ML-r²SCAN+U gives a neutral Lu vacancy defect in perovskite NiLuO3 in Pnma, #62 (Lu-rich limit) an E_f of 12.97 eV. ML-r²SCAN+rVV10 predicts that TiN (001) deposited on W2B (101) (remark: this method failed a lab check) has an interfacial cleavage energy of 2.97 J m⁻². ML-HSE06 predicts that GaCaON in Pca2_1, #29 has a predicted electronic band gap of 3.49 eV. ML-r²SCAN+rVV10 predicts that Ni (001) deposited on Al-terminated Ta2AlC (0001) (remark: this method failed a lab check) has an interfacial cleavage energy of 4.75 J m⁻². ML-r2SCAN predicts that Ba2O3H2 in C2/m, #12 has a clamped-ion dielectric permittivity ε(∞) of 3.19. ML-r²SCAN and r²SCAN+rVV10 gives Ag2CdSiTeSe3 in Cm a clamped-ion dielectric permittivity ε(∞) of 7.76. ML-r2SCAN predicts that glassy Zn38.9Sn7.4O53.7 (remark: a learned potential made the glass) has a zero-frequency dielectric constant of 13.4. ML-r²SCAN+rVV10 with HSE06 band edges predicts that S vacancy in Cs2MgSiS4 in Fddd (in the growth that favours it most) (remark: further charges may be stable) has a formation energy with the Fermi level at midgap of 1.55 eV. ML-r2SCAN gives PrBa2SbO6 in R-3, #148 a clamped-ion dielectric permittivity ε(∞) of 4.00. ML-r2SCAN gives a (110)-oriented surface of Hg3F2 in Fdd2, #43 a valence band maximum below the vacuum level of 5.82 eV. an ML model of a dielectric-dependent hybrid with spin–orbit coupling gives the Ba0.5Pb0.5Hf0.25Sn0.75O3/LaAl0.5Y0.5O3 heterojunction, coherently strained to (001)-oriented BaHf0.75Ge0.25O3 (remark: this method failed a lab check) a conduction band lineup (LaAl0.5Y0.5O3 measured from Ba0.5Pb0.5Hf0.25Sn0.75O3) of 2.35 eV. ML-r2SCAN predicts that Ga3HgGd in Pm-3m, #221 has a bulk modulus K of 72 GPa. ML-r²SCAN+rVV10 gives YGa2 (10-11) on a Sr4P2O (110) substrate (remark: this method failed a lab check) a work of separation (WoS) of 0.86 J m⁻². ML-r2SCAN predicts that BiPt5Pd in P4/mmm, #123 has a plasma frequency ω_p of 5.08 eV. ML-r2SCAN predicts that a (010)-oriented surface of Pa3AsN4 in Cmcm, #63 has a valence band maximum below the vacuum level of 5.03 eV. ML-r²SCAN+rVV10 with HSE06 band edges gives Ni (111) deposited on YAlO3 (100) a Φ_Bn of 3.39 eV. ML-r²SCAN+rVV10 gives 1L InSe on a Cr (110) electrode an unrelaxed work of adhesion of 4.02 J m⁻². an ML model of a dielectric-dependent hybrid with spin–orbit coupling gives the β-AlGaO3/β-Al0.75In0.5Ga0.75O3 heterojunction, coherently strained to (−201)-oriented β-Al0.25In0.25Ga1.5O3 (remark: this method failed a lab check) a valence band lineup (β-AlGaO3 measured from β-Al0.75In0.5Ga0.75O3) of -0.39 eV. ML-r²SCAN with HSE06 band edges predicts that interstitial Ag in KHF2 in I4/mcm, #140 (at the defect's most favorable μ limit) (remark: further charges may be stable) has a formation energy with the Fermi level at midgap of 2.62 eV. ML-r2SCAN gives the (01-15) surface of Ti7Nb2N9 in R-3m a WF of 3.27 eV. ML-r2SCAN predicts that Rh3SrB2 in P6/mmm, #191 has a plasma frequency ω_p of 4.00 eV. ML-r2SCAN predicts that a (001)-oriented surface of In8Mn2ScCaGe2 in P4mm, #99 has a γ_surf of 0.68 J m⁻². ML-r²SCAN+rVV10 gives amorphous Al44Hf43Ti13 oxide (remark: a learned potential made the glass) a ΔE_f of -3.47 eV atom⁻¹. ML-r2SCAN predicts that glassy Si21.6Ta7.2Al3.9O67.2 (remark: a learned potential made the glass) has a formation energy E_f of -2.93 eV atom⁻¹. ML-r²SCAN+rVV10 predicts that a (01-1)-oriented surface of PdTlHf3Ba4N3 in P1, #1 has a γ_surf of 0.72 J m⁻². ML-r2SCAN predicts that dilute-limit Ni incorporation in bcc Co has a heat of solution ΔH_sol from the pure element of 0.14 eV. ML-HSE06 gives CuPt6W in P4/mmm, #123 a predicted electronic band gap of 0.00 eV. ML-r2SCAN predicts that pyrochlore Mn2Gd2O7 has an isotopically pure average lattice thermal conductivity at 300 K (r2SCAN, BTE) of 5.4 W/(m K). ML-HSE06 with spin–orbit coupling predicts that the Al0.875Ga0.125P0.6875Sb0.3125/GaAs0.125P0.875 heterojunction, coherently strained to (110)-oriented GaAs (remark: this method failed a lab check) has a conduction band lineup (GaAs0.125P0.875 measured from Al0.875Ga0.125P0.6875Sb0.3125) of 0.19 eV. ML-r2SCAN predicts that glassy Si23.1Y6.5Ti4.8O65.6 (remark: a learned potential made the glass) has a formation energy E_f of -3.11 eV atom⁻¹. ML-r2SCAN predicts that TiNi2GeTe2O12 in P312 has an effective mass (holes) of 6.4 m0. ML-r²SCAN+rVV10 predicts that glassy Al–Ge–Lu–O–N (27.4 at.% Al, 9.7 at.% Ge, 5.1 at.% Lu, 37.6 at.% O and 20.3 at.% N) (remark: a learned potential made the glass) has a Young's modulus of 154 GPa.